Machine-learning estimates, not calculations

With estimated HSE06, we obtain for Sr on the Ga sublattice next to substitutional Fe on the Ga site in ZB GaAs a binding energy with the Fermi level at the conduction band's bottom of -0.19 eV. Calculations on the Mn_Sn-Nb_Sn complex in rutile SnO2 with estimated HSE06 (remark: shallow levels aren't counted) yield a +1/0 charge-state transition energy above the VBM of 1.85 eV. With ML-estimated HSE06, we obtain for C on Ti's site next to a vacancy of O in rutile TiO2 (remark: shallow levels aren't counted) a depth of the +3/+2 level below the CBM of 2.91 eV. Calculations on interstitial C next to interstitial K in diamond with ML-estimated HSE06 yield a binding energy (positive if they attract) (between neutral defects) of 4.23 eV.